Output of a DFT surrogate for materials that may not exist.

Compound  Symmetry  System  Method  Remark  Result
Zr(0001) (P6_3/mmc)/Ba2TiSi2O8(100) (P4bm)  -  -  ML-r2SCAN+rVV10  this method failed a lab check  W_sep 1.6 J/m²
K3Tb2Br9  R-3c, no. 167  -  ML-r2SCAN+rVV10  -  effective mass of electrons 4 m₀
Ba2MgRh  P-6m2  (30-31) surface  ML-r2SCAN+rVV10  -  surface energy σ 0.4 J/m²
glassy Si22As20Sb7Se9S42 (at.%)  -  -  an ML model of a learned potential  -  dens. 2.7 g/cm3
CsCrTa2S7(010) surface  P2_1/c, no. 14  from the bulk band edges  ML-r2SCAN+U  -  valence band maximum below the vacuum level 5.1 eV
GaMn31O64  C2, no. 5  -  ML-r2SCAN meta-GGA  -  heat of formation -1.9 eV per atom
crystalline V3ZrC4 gate electrode on SiO2  -  -  ML-r2SCAN meta-GGA  a learned potential made the glass; this method failed a lab check  effective work function 4.2 eV
BAs(110) (F-43m)/Sb2TeO5(100) (Aem2) heterostructure  -  -  ML-r2SCAN+rVV10 with HSE06 band edges  -  valence band offset of BAs with respect to Sb2TeO5 1.8 eV
glassy (Al2O3)0.538(La2O3)0.311(SiO2)0.113(Y2O3)0.038  -  -  an ML model of a learned potential  -  dens. 4.3 g/cm3
ZnO(000-1)/Nb3Pt interface  -  -  ML-r2SCAN with HSE06 band edges  this method failed a lab check  n-type Schottky barrier height 0.2 eV
La6Mo3Pb2O20  P2/m, no. 10  -  ML-r2SCAN meta-GGA  -  ε∞ 4.8
Y2TeSe2  Immm, no. 71  Te vacancy, growth conditions giving the lowest defect formation energy  ML-r2SCAN+rVV10 with HSE06 band edges  further charges may be stable  defect formation energy E^f for a mid-gap Fermi level 1.5 eV
Sb(0001)/TiO2(101) (anatase type) interface  -  -  ML-r2SCAN+rVV10 with HSE06 band edges  -  n-type Schottky barrier height 0.3 eV
Au5Ga2Sn2  C2/m, no. 12  -  ML-r2SCAN meta-GGA  -  predicted energy band gap 0.0 eV
La0.8Sm0.2O1.09N0.27/GaN interface  -  -  ML-r2SCAN with hybrid band edges  a learned potential made the glass; this method failed a lab check; 4f levels left out  conduction band offset of La0.8Sm0.2O1.09N0.27 with respect to GaN 0.8 eV
Yb12Y5Sb4As10  I4/mmm, no. 139  -  ML-r2SCAN meta-GGA  -  unscreened plasma frequency ωp from the r²SCAN functional 1.2 eV